{"formula": "Fm-3m CaF2(111) on Fm-3m SrO(100)", "xc": "ML-r²SCAN+rVV10 with HSE06 band edges", "valence offset (film less substrate) [eV]": -4.34}
{"formula": "orthorhombic ScAlN2(110) [wurtzite (10-10)] deposited on orthorhombic perovskite KNbO3(100)", "xc": "ML-r²SCAN+rVV10 with HSE06 band edges", "valence offset (film less substrate) [eV]": 2.18}
{"formula": "SnSe(010) (Cmcm) deposited on cubic InP(110)", "xc": "ML-r²SCAN+rVV10 with HSE06 band edges", "valence offset (film less substrate) [eV]": 0.67}
{"formula": "rhombohedral Bi2Te3(0001) deposited on loellingite FeAs2(010), lattice match 2", "xc": "ML-r²SCAN+rVV10 with HSE06 band edges", "valence offset (film less substrate) [eV]": 0.19}
{"formula": "orthorhombic TcP3(100) deposited on α-Li2O(111)", "xc": "ML-r²SCAN+rVV10 with HSE06 band edges", "valence offset (film less substrate) [eV]": 0.60}
{"formula": "R-3m Sb2Te3(0001) on P63mc MgTe(11-20)", "xc": "ML-r²SCAN+rVV10 with HSE06 band edges", "valence offset (film less substrate) [eV]": 0.98}
{"formula": "Cmcm KCuO2(010) on P3221 SiO2(10-11), fit 3", "xc": "ML-r²SCAN+rVV10 with HSE06 band edges", "valence offset (film less substrate) [eV]": 5.32}
{"formula": "orthorhombic LaLuO3(100) deposited on tetragonal CdSiAs2(110)", "xc": "ML-r²SCAN+rVV10 with HSE06 band edges", "valence offset (film less substrate) [eV]": -2.60}